Surrogate-model predictions

{"compound": "Fd-3m YNi2(100) on P42/mmc PtS(112)", "method": "estimated r2SCAN+rVV10", "remark": "this method failed a lab check: work of separation", "interfacial work of separation [J m⁻²]": 4.12}
{"compound": "AuSn(10-10) on Bi2Se3(0001)", "method": "estimated r2SCAN+rVV10", "remark": "this method failed a lab check: work of separation", "interfacial work of separation [J m⁻²]": 0.41}
{"compound": "interface between Y(0001) and TiO2(101) (anatase structure)", "method": "estimated r2SCAN+rVV10", "remark": "this method failed a lab check: a work of adhesion's change between two substrates", "interfacial work of separation [J m⁻²]": 2.85}
{"compound": "ZrSi2(001) on CuSbS2(001)", "method": "estimated r2SCAN+rVV10", "remark": "this method failed a lab check: work of separation", "interfacial work of separation [J m⁻²]": 1.41}
{"compound": "AlTi4N3(0001) on ZrTe3(001)", "method": "estimated r2SCAN+rVV10", "interfacial work of separation [J m⁻²]": 2.38}
{"compound": "Pna21 ZnSiN2(100) on P-3m1 SnS2(0001)", "method": "estimated r2SCAN+rVV10", "interfacial work of separation [J m⁻²]": 0.52}
{"compound": "Ca2Nb2O7(110) on YAlO3(001)", "method": "estimated r2SCAN+rVV10", "interfacial work of separation [J m⁻²]": 0.93}
{"compound": "Ti2AlC(0001) on BaNbO3(110)", "method": "estimated r2SCAN+rVV10", "interfacial work of separation [J m⁻²]": 2.57}
{"compound": "MgI2(0001) on Cd2GeAs4(100)", "method": "estimated r2SCAN+rVV10", "interfacial work of separation [J m⁻²]": 0.2}
{"compound": "V(111) on RuAl(111)", "method": "estimated r2SCAN+rVV10", "interfacial work of separation [J m⁻²]": 8.02}
{"compound": "interface between Ta(110) and KBr(001) (rock salt structure)", "method": "estimated r2SCAN+rVV10", "remark": "this method failed a lab check: a work of adhesion's change between two substrates", "interfacial work of separation [J m⁻²]": 0.48}
{"compound": "monoclinic MoO2(100) on Al6Ge5(10-11)", "method": "estimated r2SCAN+rVV10", "remark": "this method failed a lab check: work of separation", "interfacial work of separation [J m⁻²]": 2.24}
{"compound": "interface between Ni(001) and N-terminated Ti3AlN(001) (antiperovskite structure)", "method": "estimated r2SCAN+rVV10", "remark": "this method has passed no lab check, and failed one on pairs that react", "interfacial work of separation [J m⁻²]": 4.01}
{"compound": "Zr5Al3C(10-10) on YGa2(10-11)", "method": "estimated r2SCAN+rVV10", "interfacial work of separation [J m⁻²]": 2.39}
{"compound": "NiAl(111) on ZrPtGe(001)", "method": "estimated r2SCAN+rVV10", "interfacial work of separation [J m⁻²]": 4.41}
{"compound": "MoP(10-10) on CoSi2(111)", "method": "estimated r2SCAN+rVV10", "interfacial work of separation [J m⁻²]": 2.35}